Approximate values: calculated results with some random noise added.

Evaluating the solute–vacancy binding energy Eb (Eb > 0 for attraction) for diffusion of the Ag_{Ru}-V_{Ru} complex in hcp ruthenium with approximate r2SCAN meta-GGA gives 0.45 eV.
If approximate r2SCAN meta-GGA is used for diffusion of the Pd_{Au}-V_{Au} complex in fcc gold, the resulting solute–vacancy binding energy Eb (Eb > 0 for attraction) is -0.04 eV.
The approximate r2SCAN meta-GGA result for the solute–vacancy binding energy Eb (Eb > 0 for attraction) of diffusion of the W_{Ta}-V_{Ta} complex in bcc tantalum is 0.06 eV.
Method: approximate r2SCAN meta-GGA; property: solute–vacancy binding energy Eb (Eb > 0 for attraction); structure: diffusion of the W_{Rh}-V_{Rh} complex in fcc rhodium; value: about -0.01 eV.
